| Crystal | Symmetry | Case | Functional | Remark | Result |
|---|---|---|---|---|---|
| K2Y2ZrS6 | C2/m | - | ML-r2SCAN+rVV10 | - | hole mass 0.87 m₀ |
| SmSn2O3Cl | P4/nmm | (210) surface, from the bulk band edges | ML-HSE06 | 4f levels left out | ionization potential 4.91 eV |
| t-ZrO$_2$(001)/MgB$_9$N(10$\bar{1}$1) | - | - | ML-r2SCAN+rVV10 with HSE06 band edges | - | E$_v$(film) - E$_v$(substrate) -3.24 eV |
| Ni$_3$Sn$_4$(001) deposited on Nb$_3$Te(100), fit 3 | - | - | ML-r2SCAN+rVV10 | this method failed a lab check | work of separation per unit area 2.87 J/m² |
| (111) ordered NiTa$_{0.5}$Nb$_{0.5}$ surface | Fm$\bar{3}$m, #225 | - | ML-r²SCAN | - | surface energy γ 2.31 J/m² |
| K$_7$Pt$_5$Sn$_5$H$_{10}$ | P321, #150 | - | ML-HSE06 | - | estimated energy band gap 0.03 eV |
| Ac9Pa3Mo2O25 | P1 | - | ML-r²SCAN | - | optical dielectric constant calculated with r2SCAN 4.54 |
| La$_3$Sn$_7$/SiGe(110) interface | - | - | ML-r²SCAN | - | interfacial energy σ 0.41 J/m² |
| Ba$_3$Ti$_{20}$O$_{40}$ | C2/m, #12 | - | ML-r2SCAN+U | - | bulk modulus B 143 GPa |
| (102) CaScNi$_9$Sb$_3$As$_3$ surface | P4/mmm, #123 | - | ML-RPBE | - | RPBE-calculated hydrogen adsorption energy ΔE_H* -0.21 eV |
| Fm-3m CaF2(111) on Pnma LaGaO3(100) | - | - | ML-r2SCAN+rVV10 with HSE06 band edges | - | E$_v$(film) - E$_v$(substrate) -2.46 eV |
| In$_{0.1875}$Al$_{0.6875}$Ga$_{0.125}$N/Al$_{0.75}$In$_{0.25}$N interface on GaN(0001) | - | - | ML-HSE06 + spin-orbit coupling | this method failed a lab check | E$_v$(first layer) - E$_v$(second layer) -0.10 eV |
| orthorhombic Ru$_2$Ge$_3$ | - | pair of Ge_Ru and Ru_Ge antisite defects, charge: 0 | ML-r²SCAN | - | ΔE for site exchange of a nearby atom pair 4.56 eV |
| TiNi$_2$Ga/SiGe(110) interface | - | - | ML-r2SCAN with HSE06 band edges | this method failed a lab check | electron Schottky barrier 0.55 eV |
| ZnHfP$_2$ | I$\bar{4}$2d, #122 | P-on-Hf antisite defect | ML-r2SCAN with HSE06 band edges | further charges may be stable | trap level E$_t$ − E$_v$ (0/1-) 1.38 eV |
| (110) In$_2$GeS surface | I$\bar{4}$2d, #122 | from the bulk band edges | ML-r²SCAN | - | ionization potential 5.08 eV |
| KMg$_2$Fe$_2$Bi$_2$AtO$_{11}$ | C2, #5 | - | ML-r2SCAN+U | - | hole mass 4.7 m₀ |
| (001) W$_3$Si$_5$S$_5$ surface | P2$_1$, #4 | - | ML-r2SCAN+rVV10 | - | surface energy γ 0.16 J/m² |
| In0.0625Ga0.9375As0.125Sb0.875/Al0.25Ga0.75As0.625Sb0.375 on InP(001) | - | - | ML-HSE06 + spin-orbit coupling | this method failed a lab check | E$_v$(first layer) - E$_v$(second layer) 0.55 eV |
| Sc2Zn3CrSb3O3 | Pc | - | ML-HSE06 | - | estimated energy band gap 0.00 eV |
| amorphous Nb$_{0.59}$Ta$_{0.19}$K$_{0.16}$Lu$_{0.06}$O$_{2.12}$ | - | - | ML-r2SCAN with HSE06's shift | a learned potential made the glass; this method failed a lab check | estimated Tauc gap 4.30 eV |
| Mn$_7$In$_3$Cu$_2$Sb$_6$ | P$\bar{3}$m1, #164 | - | ML-r²SCAN | without LO-TO splitting | top zone-centre optical mode 217 cm-1 |
| Cs$_6$SrHg$_2$Cl$_{12}$ | I$\bar{4}$, #82 | - | ML-HSE06 | - | estimated energy band gap 4.09 eV |
| Bi$_7$Nb$_3$O$_{18}$ | P1, #1 | - | ML-r²SCAN | without LO-TO splitting | top zone-centre optical mode 866 cm-1 |